Machine-learning estimates, not calculations

Formula & Symmetry & System & Theory & Pairing energy (energy released on pairing) for Sb_B^{0} + Si_B^{0} -> (Sb_B–Si_B)^{0} [eV] \\
\hline
cubic BN & F-43m, no. 216 & Sb atom occupying a B lattice site paired with a Si atom occupying a B lattice site & ML-HSE06 hybrid DFT & 1.14 \\